Machine-learning estimates, not calculations

According to surrogate r2SCAN+rVV10, hexagonal rhenium(10-11) on trigonal Sb2Te(0001) has an ideal work of separation of 2.25 J m-2.
According to surrogate r2SCAN+rVV10, hexagonal gallium nitride (10-10) on rhombohedral Sr3P2O8(0001) has an ideal work of separation of 0.87 J m-2.
At the surrogate r2SCAN+rVV10 level, hexagonal ZrNi3(0001) on cubic cadmium telluride (111)B (remark: this method failed a lab check: work of separation) shows an ideal work of separation of 1.92 J m-2.
At the surrogate r2SCAN+rVV10 level, P21/m TaSe3(10-1) on I41/amd LuPO4(100) (remark: this method failed a lab check: work of separation) shows an ideal work of separation of 0.26 J m-2.
According to surrogate r2SCAN+rVV10, orthorhombic Ir3Si4(100) on orthorhombic BaAg2(011) has an ideal work of separation of 1.8 J m-2.
According to surrogate r2SCAN+rVV10, tetragonal Nb5Se4(100) on tetragonal MnGa(001) has an ideal work of separation of 1.56 J m-2.
According to surrogate r2SCAN+rVV10, trigonal CaZn2P2(10-11) on tetragonal lead titanate (100) has an ideal work of separation of 1.21 J m-2.
At the surrogate r2SCAN+rVV10 level, Pm-3m FeNi3(111) on Cmc21 Ge2ON2(100) (remark: this method failed a lab check: work of separation) shows an ideal work of separation of 2.74 J m-2.
At the surrogate r2SCAN+rVV10 level, Pm-3m Ca3SnO(110) on P21/c SrBiO3(010) shows an ideal work of separation of 2.17 J m-2.
According to surrogate r2SCAN+rVV10, cubic lanthanum(111) on tetragonal tungsten disilicide (101) has an ideal work of separation of 3.22 J m-2.
At the surrogate r2SCAN+rVV10 level, silver(001) on top of Al-terminated aluminum diboride (0001) (aluminium diboride structure) (remark: this method has passed no lab check, and failed one on pairs that react) shows an ideal work of separation of 2.19 J m-2.
At the surrogate r2SCAN+rVV10 level, cubic cadmium sulfide (110) on cubic Sc4C3(110) shows an ideal work of separation of 1.97 J m-2.
At the surrogate r2SCAN+rVV10 level, cubic silicon(111) on hexagonal sodium phosphide (10-10) shows an ideal work of separation of 1.48 J m-2.
According to surrogate r2SCAN+rVV10, tetragonal dimolybdenum boride (101) on tetragonal CoPt(100) has an ideal work of separation of 5.82 J m-2.
At the surrogate r2SCAN+rVV10 level, Fm-3m YSb(100) on R-3m RbLaS2(10-14) (remark: this method failed a lab check: work of separation) shows an ideal work of separation of 1 J m-2.
According to surrogate r2SCAN+rVV10, trigonal Co2AlSi2(0001) on tetragonal molybdenum dioxide (100) has an ideal work of separation of 1.53 J m-2.
At the surrogate r2SCAN+rVV10 level, palladium(001) on top of tantalum monoboride (101) (CrB structure) (remark: this method has passed no lab check, and failed one on pairs that react) shows an ideal work of separation of 4.22 J m-2.
At the surrogate r2SCAN+rVV10 level, P63/mmc MoTe2(0001) on Fm-3m SnF3(110) shows an ideal work of separation of 0.16 J m-2.
According to surrogate r2SCAN+rVV10, strontium(001) on top of tantalum monoboride (111) (CrB structure) (remark: this method has passed no lab check, and failed one on pairs that react) has an ideal work of separation of 1.84 J m-2.
At the surrogate r2SCAN+rVV10 level, I4/mcm Mo5Si3(100) on C2/c Cu6Sn5(100) shows an ideal work of separation of 3.23 J m-2.
At the surrogate r2SCAN+rVV10 level, cubic rhodium silicide (100) on trigonal lanthanum oxide (0001) (remark: this method failed a lab check: work of separation) shows an ideal work of separation of 1.32 J m-2.
At the surrogate r2SCAN+rVV10 level, orthorhombic AuSn4(010) on cubic tin telluride (110) (remark: this method failed a lab check: work of separation) shows an ideal work of separation of 0.55 J m-2.
At the surrogate r2SCAN+rVV10 level, Fm-3m Co2MnGe(100) on Pm-3n Cr3Si(100) shows an ideal work of separation of 4.9 J m-2.
At the surrogate r2SCAN+rVV10 level, CuPd(110) on top of lithium oxide (111) (antifluorite structure) (remark: this method failed a lab check: a work of adhesion's change between two substrates) shows an ideal work of separation of 0.87 J m-2.
At the surrogate r2SCAN+rVV10 level, Im-3m Ra(100) on P4/mmm MnIr(110) shows an ideal work of separation of 1.88 J m-2.
According to surrogate r2SCAN+rVV10, orthorhombic ruthenium diantimonide (010) on hexagonal aluminum nitride (10-10) has an ideal work of separation of 1.29 J m-2.
At the surrogate r2SCAN+rVV10 level, R-3c Ga2O3(0001) on P-3c1 Mg4Nb2O9(0001) shows an ideal work of separation of 2.2 J m-2.
According to surrogate r2SCAN+rVV10, cubic niobium-tin(100) on cubic calcium oxide (100) (remark: this method failed a lab check: work of separation) has an ideal work of separation of 1.35 J m-2.
According to surrogate r2SCAN+rVV10, tetragonal titanium aluminide (101) on hexagonal ruthenium(10-10) has an ideal work of separation of 5.17 J m-2.
According to surrogate r2SCAN+rVV10, trigonal ThCu2P2(0001) on rhombohedral nickel bromide (0001) has an ideal work of separation of 0.37 J m-2.
According to surrogate r2SCAN+rVV10, Fd-3m La2Zr2O7(110) on R-3m Sr3P2O8(01-12) has an ideal work of separation of 1.04 J m-2.
According to surrogate r2SCAN+rVV10, cubic gadolinium antimonide (100) on orthorhombic hafnium disilicide (010) has an ideal work of separation of 2.17 J m-2.